Estimates, from a fitted model

Columns: ML-estimated bandgap [eV]; ML-estimated formation enthalpy per atom [eV/atom]; ML-estimated bulk modulus B [GPa]
CoAg2SbSe4, 0.88 -0.23 40.7
Mo0.9Te0.1O3, 2.74 -1.84 46.0
rubidium hexabromoplatinate, 1.81 -1.19 13.9
Cu<sub>1.5</sub>Ni<sub>0.5</sub>O, 2.15 -0.67 114
Nd3Pt3F4, 1.57 -2.75 113
In<sub>5</sub>SnSb<sub>3</sub>Se, 0.21 -0.19 47.4
Eu<sub>2</sub>GeO<sub>4</sub>, 2.32 -2.87 85
CsSm<sub>2</sub>Li<sub>3</sub>Te<sub>5</sub>, 1.59 -1.41 24.6
HoInO<sub>3</sub>, 3.72 -2.93 167
K0.7Rb0.3Ca2Nb3O10, 3.52 -3.02 101
Sb0.3Bi0.7SeI, 1.35 -0.34 23.0
Mo<sub>0.52</sub>W<sub>0.48</sub>S<sub>2</sub>, 2.01 -0.95 54
GaAsO<sub>2.4</sub>Se<sub>0.6</sub>, 3.06 -1.49 36.2
Nd<sub>2</sub>CsCuSe<sub>4</sub>, 1.57 -1.72 44.1
Ba<sub>1.9</sub>K<sub>0.1</sub>Pb, 0.29 -0.63 20.8
Be3Al2Ge5.4Sn0.6O18, 6.21 -2.44 154
BaHoSi4N7, 4.82 -1.49 182
Cd0.34Co0.66Cu2SnO4, 1.90 -1.24 135
TaZn<sub>2</sub>In<sub>0.94</sub>Al<sub>0.06</sub>Se<sub>4</sub>, 1.69 -0.73 34.9
GaAs<sub>0.66</sub>Sb<sub>0.34</sub> (F-43m, No. 216), 0.85 -0.33 68
La<sub>2</sub>VCoS<sub>6</sub>, 0.26 -1.63 80
Se<sub>2</sub>TbTl, 1.45 -1.52 41.8
CuSe<sub>3</sub>F, 1.44 -0.48 26.9
Cs<sub>2</sub>BeSn<sub>3</sub>Se<sub>8</sub>, 2.03 -0.77 18.3